Machine-learning estimates, not calculations

Ca (111) covered by TiAl (001) was studied in ML-predicted r2SCAN+rVV10, where its work of separation equals 1.9 J/m².
MgMoN2 (0001) covered by Si (111) was studied in ML-predicted r2SCAN+rVV10, where its work of separation equals 2.1 J/m².
Within ML-predicted r2SCAN+rVV10, InS (010) covered by Mg (0001) (remark: this method failed a lab check: work of separation) is found to have a work of separation of 1.2 J/m².
LaCuO2 (01-12) covered by Ni3S2 (10-11) was studied in ML-predicted r2SCAN+rVV10 (remark: this method failed a lab check: work of separation), where its work of separation equals 0.9 J/m².
P42/mmc PtS(110) on R-3m CuGaO2(01-12) was studied in ML-predicted r2SCAN+rVV10, where its work of separation equals 0.8 J/m².
Within ML-predicted r2SCAN+rVV10, Imm2 Cu2SnTe3(101) on P-62m Pt2Ge(10-10) is found to have a work of separation of 1.8 J/m².
P4/mmm NbIr(101) on Pm-3m ScPd3(100) was studied in ML-predicted r2SCAN+rVV10, where its work of separation equals 3.8 J/m².
SrZn2P2 (0001) covered by Mo2C (101) was studied in ML-predicted r2SCAN+rVV10 (remark: this method failed a lab check: work of separation), where its work of separation equals 2.4 J/m².
KZnF3 (110) covered by SiSe2 (010) was studied in ML-predicted r2SCAN+rVV10, where its work of separation equals 0.2 J/m².
Pm-3m FeNi3(110) on Fm-3m Ag(111) was studied in ML-predicted r2SCAN+rVV10, where its work of separation equals 2.6 J/m².
Ti (10-10) covered by TaTe4 (100) was studied in ML-predicted r2SCAN+rVV10, where its work of separation equals 2.5 J/m².
Gd2BiO2 (001) covered by ScGe2 (021) was studied in ML-predicted r2SCAN+rVV10, where its work of separation equals 2.2 J/m².
Cu2ZnSiTe4 (103) covered by Ti2N (111) was studied in ML-predicted r2SCAN+rVV10 (remark: this method failed a lab check: work of separation), where its work of separation equals 2.3 J/m².
Within ML-predicted r2SCAN+rVV10, NiTiO3 (0001) covered by V2AlC (0001) (remark: this method failed a lab check: work of separation) is found to have a work of separation of 3.4 J/m².
a Cr (110) coating on anti-anatase-type Mo2N (100) was studied in ML-predicted r2SCAN+rVV10 (remark: this method has passed no lab check, and failed one on pairs that react), where its work of separation equals 3.9 J/m².
a Fe (110) coating on Sn-terminated 211 MAX-type Ti2SnC (0001) was studied in ML-predicted r2SCAN+rVV10 (remark: this method has passed no lab check, and failed one on pairs that react), where its work of separation equals 3.4 J/m².
Pm-3n Nb3Ge(100) on Fm-3m KF(100) was studied in ML-predicted r2SCAN+rVV10 (remark: this method failed a lab check: work of separation), where its work of separation equals 0.8 J/m².
W5Si3 (100) covered by Pt (111) was studied in ML-predicted r2SCAN+rVV10, where its work of separation equals 4.3 J/m².
BiO2 (100) covered by FeS2 (100) was studied in ML-predicted r2SCAN+rVV10, where its work of separation equals 0.5 J/m².
Within ML-predicted r2SCAN+rVV10, Ag (111) covered by ZrPtGe (101) is found to have a work of separation of 2.3 J/m².
a CuZn (110) coating on Sc-terminated aluminium diboride-type ScB2 (11−21) was studied in ML-predicted r2SCAN+rVV10 (remark: this method has passed no lab check, and failed one on pairs that react), where its work of separation equals 2.1 J/m².
Within ML-predicted r2SCAN+rVV10, Pm-3m TiTc(100) on I4/mcm Cr5B3(112) is found to have a work of separation of 5.7 J/m².
ZnTe (100) covered by PbBrF (001) was studied in ML-predicted r2SCAN+rVV10, where its work of separation equals 0.4 J/m².
RuSb2 (010) covered by YbHg (110) was studied in ML-predicted r2SCAN+rVV10 (remark: this method failed a lab check: work of separation), where its work of separation equals 1.7 J/m².